Estimates for ideal, clean interfaces

At the ML-estimated r2SCAN+rVV10 level, PdHg (101) deposited on V₂AlC (0001) shows a W_sep of 3.92 J/m2.
According to ML-estimated r2SCAN+rVV10, NbIr (100) deposited on AgGaS₂ (101) (remark: this method failed a lab check: work of separation) has a W_sep of 2.61 J/m2.
According to ML-estimated r2SCAN+rVV10, Fm-3m NaH(100) on I-4 BPO4(100) has a W_sep of 0.55 J/m2.
At the ML-estimated r2SCAN+rVV10 level, Sm₂O₂Se (01-11) deposited on AlN (10-10) shows a W_sep of 1.47 J/m2.
According to ML-estimated r2SCAN+rVV10, Cr(110) on Nb2C(01−11) (anti-CdI2 structure) (remark: this method has passed no lab check, and failed one on pairs that react) has a W_sep of 4.08 J/m2.
According to ML-estimated r2SCAN+rVV10, WSi₂ (001) deposited on ZrB₁₂ (100) has a W_sep of 3.26 J/m2.
At the ML-estimated r2SCAN+rVV10 level, YPt₃ (111) deposited on Li₂PdO₂ (011) (remark: this method failed a lab check: work of separation) shows a W_sep of 1.51 J/m2.
According to ML-estimated r2SCAN+rVV10, ScS (100) deposited on In₂S₃ (001) (remark: this method failed a lab check: work of separation) has a W_sep of 1.25 J/m2.